compound; symmetry; theory; result
Cs2PbCuN6O12; Fmmm; ML-r2SCAN and HSE06; high-frequency relative permittivity 2.87
Cu2Sb2Pb2Se3SO2; P2_1/m; ML-HSE06 hybrid DFT; high-frequency relative permittivity 10.1
ZnAu2(SO4)4; Fdd2; ML-HSE06 hybrid DFT; high-frequency relative permittivity 3.00
Nd3Cu3Bi4; I-43d; ML-HSE06 hybrid DFT; high-frequency relative permittivity 25.0
Bi2YLi3Se6; C2/m; ML-r2SCAN and r2SCAN+rVV10; high-frequency relative permittivity 8.8
ScMg3Ho2N5; P-31m; ML-r2SCAN meta-GGA; high-frequency relative permittivity 6.87
RbHP2O6; C2/c; ML-r2SCAN meta-GGA; high-frequency relative permittivity 2.28
cesium bromodiiodide; Pnma; ML-HSE06 hybrid DFT; high-frequency relative permittivity 3.94
CaGaSbO; P63mc; ML-r2SCAN meta-GGA; high-frequency relative permittivity 8.2
double perovskite MnNiSm2O6; -; ML-r2SCAN+U and HSE06; high-frequency relative permittivity 5.45
Be5Zn2O7; C2; ML-HSE06, on the structure from r2SCAN; high-frequency dielectric constant (HSE06) 3.18
GaAlSe2; R3m; ML-r2SCAN meta-GGA; r2SCAN high-frequency relative permittivity 6.39
ordered In0.4Al0.6N; P6_3/mmc; ML-HSE06 hybrid DFT; high-frequency relative permittivity 5.18
SrCs2AlS4; Pca21; ML-r2SCAN and r2SCAN+rVV10; high-frequency relative permittivity 3.79
SnMg6Ca2P6; R-3; ML-HSE06 hybrid DFT; high-frequency relative permittivity 8.1
HgCN3H6I3; C2/c; ML-HSE06 hybrid DFT; high-frequency relative permittivity 3.73
ZrSr3Se5; Pnma; ML-r2SCAN and r2SCAN+rVV10; high-frequency relative permittivity 6.33
Sr2CaNi3As6O21; C2; ML-HSE06 hybrid DFT; high-frequency relative permittivity 3.16
GeAs4S8; F-43m; ML-HSE06 hybrid DFT; high-frequency relative permittivity 9.6
TbGeSe3; R-3; ML-HSE06 hybrid DFT; high-frequency relative permittivity 6.68
ordered Hf0.5Zr0.5O2; Fm-3m; ML-HSE06 hybrid DFT; high-frequency relative permittivity 4.79
PdVF5; P42/mnm; ML-HSE06 hybrid DFT; high-frequency relative permittivity 2.83
MoZr6GdO16; I422; ML-HSE06 hybrid DFT; high-frequency relative permittivity 4.72
Na2WO4; Fd-3m; ML-r2SCAN meta-GGA; high-frequency relative permittivity 2.76